Surrogate-model predictions

{"formula": "GaF3 (01-12) [R-3c] with a Ba3SiO5 (112) [I4/mcm] overlayer", "xc": "ML-predicted r²SCAN+rVV10", "work of separation [J/m²]": 0.54}
{"formula": "TaN (100) [Fm-3m] with a Co2B (101) [I4/mcm] overlayer", "xc": "ML-predicted r²SCAN+rVV10", "work of separation [J/m²]": 3.42}
{"formula": "Cmcm YSi(010) on P63/mmc Er(0001)", "xc": "ML-predicted r²SCAN+rVV10", "work of separation [J/m²]": 1.97}
{"formula": "P63/mmc Na3As(0001) on Cmcm Ca3VN3(010)", "xc": "ML-predicted r²SCAN+rVV10", "work of separation [J/m²]": 0.85}
{"formula": "R32 Ni3Se2(01-12) on Fddd Sc2S3(001)", "xc": "ML-predicted r²SCAN+rVV10", "remark": "this method failed a lab check: work of separation", "work of separation [J/m²]": 0.39}
{"formula": "Ga2Te5 (101) [I4/m] with a Ti6Ge5 (010) [Ibam] overlayer", "xc": "ML-predicted r²SCAN+rVV10", "remark": "this method failed a lab check: work of separation", "work of separation [J/m²]": 1.72}
{"formula": "Te3SeO8 (001) [P-1] with a Hf (10-10) [P6_3/mmc] overlayer", "xc": "ML-predicted r²SCAN+rVV10", "remark": "this method failed a lab check: work of separation", "work of separation [J/m²]": 4.25}
{"formula": "Fd-3m Lu2Ti2O7(100) on Pca21 HfO2(100)", "xc": "ML-predicted r²SCAN+rVV10", "work of separation [J/m²]": 2.35}
{"formula": "Fm-3m TaN(100) on I-43m Ca4Al6O13(100)", "xc": "ML-predicted r²SCAN+rVV10", "remark": "this method failed a lab check: work of separation", "work of separation [J/m²]": 1.97}
{"formula": "F-43m TbNiSb(100) on P4mm BaTiO3(100)", "xc": "ML-predicted r²SCAN+rVV10", "work of separation [J/m²]": 1.94}
{"formula": "Ag (001) coating on lithiophosphate-type Li3PO4 (110)", "xc": "ML-predicted r²SCAN+rVV10", "remark": "this method failed a lab check: a work of adhesion's change between two substrates", "work of separation [J/m²]": 0.45}
{"formula": "YNiSb (110) [F-43m] with a Fe (100) [Im-3m] overlayer", "xc": "ML-predicted r²SCAN+rVV10", "remark": "this method failed a lab check: work of separation", "work of separation [J/m²]": 2.6}
{"formula": "Ba2HfS4 (110) [I4/mmm] with a K (110) [Im-3m] overlayer", "xc": "ML-predicted r²SCAN+rVV10", "remark": "this method failed a lab check: work of separation", "work of separation [J/m²]": 0.61}
{"formula": "P-3m1 TiSe2(0001) on P63/mmc CuS(0001)", "xc": "ML-predicted r²SCAN+rVV10", "work of separation [J/m²]": 0.73}
{"formula": "Pnma PdGe(011) on R3m KBrO3(11-20)", "xc": "ML-predicted r²SCAN+rVV10", "remark": "this method failed a lab check: work of separation", "work of separation [J/m²]": 1.13}
{"formula": "PtSi (011) [Pnma] with a Co (10-11) [P6_3/mmc] overlayer", "xc": "ML-predicted r²SCAN+rVV10", "work of separation [J/m²]": 3.34}